Estimates for ideal, clean interfaces

At the ML-predicted r²SCAN+rVV10 level, P4132 Mo3Al2C(100) on P6/mmm VB2(10-12) shows an ideal work of separation (W_sep) of 4.9 J/m^2. According to ML-predicted r²SCAN+rVV10, a film of PtSn(10-10) [P63/mmc] on TiGa3(101) [I4/mmm] has an ideal work of separation (W_sep) of 2 J/m^2. At the ML-predicted r²SCAN+rVV10 level, a film of LaMg(110) [Pm-3m] on CoPt(101) [P4/mmm] shows an ideal work of separation (W_sep) of 3.5 J/m^2. At the ML-predicted r²SCAN+rVV10 level, a film of ZnTe(111)A [F-43m] on Cs2O(0001) [R-3m] shows an ideal work of separation (W_sep) of 0.3 J/m^2. According to ML-predicted r²SCAN+rVV10, a film of Ir3Si(001) [I4/mcm] on CaTiO3(001) [Pnma] (remark: this method failed a lab check: work of separation) has an ideal work of separation (W_sep) of 1.5 J/m^2. According to ML-predicted r²SCAN+rVV10, I41/a BaMoO4(101) on Fdd2 Sr3P4(010) has an ideal work of separation (W_sep) of 1 J/m^2. At the ML-predicted r²SCAN+rVV10 level, a film of WC(10-11) [P-6m2] on TlBiTe2(0001) [R-3m] (remark: this method failed a lab check: work of separation) shows an ideal work of separation (W_sep) of 1.4 J/m^2. According to ML-predicted r²SCAN+rVV10, the Ni(111)/InTaO4(010) interface (remark: this method failed a lab check: a work of adhesion's change between two substrates) has a separation work of 1.8 J/m^2. According to ML-predicted r²SCAN+rVV10, a film of W(100) [Im-3m] on AgInTe2(110) [I-42d] (remark: this method failed a lab check: work of separation) has an ideal work of separation (W_sep) of 2.6 J/m^2. At the ML-predicted r²SCAN+rVV10 level, a film of PaIr3(110) [Pm-3m] on Ba3As2O8(01-12) [R-3m] (remark: this method failed a lab check: work of separation) shows an ideal work of separation (W_sep) of 1.8 J/m^2. At the ML-predicted r²SCAN+rVV10 level, P63/mmc Zr(10-11) on Pnma YScO3(001) (remark: this method failed a lab check: work of separation) shows an ideal work of separation (W_sep) of 2.4 J/m^2. According to ML-predicted r²SCAN+rVV10, Fm-3m ZrB12(100) on Fd-3m LiGa(111) has an ideal work of separation (W_sep) of 2.2 J/m^2. According to ML-predicted r²SCAN+rVV10, a film of Cu3VS4(110) [P-43m] on SrCN2(01-12) [R-3m] has an ideal work of separation (W_sep) of 0.8 J/m^2. At the ML-predicted r²SCAN+rVV10 level, Pm-3m TiRe(100) on Cmcm NbB(001) shows an ideal work of separation (W_sep) of 6.1 J/m^2. According to ML-predicted r²SCAN+rVV10, a film of LuRh2(110) [Fd-3m] on Ti2GaC(0001) [P63/mmc] has an ideal work of separation (W_sep) of 4.7 J/m^2. According to ML-predicted r²SCAN+rVV10, I-42m Cu2CdGeTe4(110) on F-43m GaSb(110) has an ideal work of separation (W_sep) of 0.7 J/m^2. At the ML-predicted r²SCAN+rVV10 level, a film of SrGa4(112) [I4/mmm] on TaN(100) [Fm-3m] shows an ideal work of separation (W_sep) of 1.6 J/m^2. At the ML-predicted r²SCAN+rVV10 level, CuAu(101) on MgF2(101) (rutile structure) (remark: this method failed a lab check: a work of adhesion's change between two substrates) shows a separation work of 0.5 J/m^2. At the ML-predicted r²SCAN+rVV10 level, P-3m1 SnSe2(0001) on P-3m1 La2O3(0001) shows an ideal work of separation (W_sep) of 0.5 J/m^2. At the ML-predicted r²SCAN+rVV10 level, a film of HfSi(001) [Pnma] on Pt3Ge2(100) [Pnma] shows an ideal work of separation (W_sep) of 3.7 J/m^2. At the ML-predicted r²SCAN+rVV10 level, P63/mmc Sr(0001) on Pm-3m ScRh3(111) shows an ideal work of separation (W_sep) of 2.3 J/m^2. At the ML-predicted r²SCAN+rVV10 level, a film of Ta2O5(100) [C2/c] on BeO(0001)A [P63mc] shows an ideal work of separation (W_sep) of 1.7 J/m^2. At the ML-predicted r²SCAN+rVV10 level, a film of Sr2In2O5(100) [Ima2] on ZnGa2O4(100) [Fd-3m] shows an ideal work of separation (W_sep) of 3.2 J/m^2. At the ML-predicted r²SCAN+rVV10 level, a film of Hf(0001) [P63/mmc] on GeO2(10-10) [P3121] (remark: this method failed a lab check: work of separation) shows an ideal work of separation (W_sep) of 4.5 J/m^2.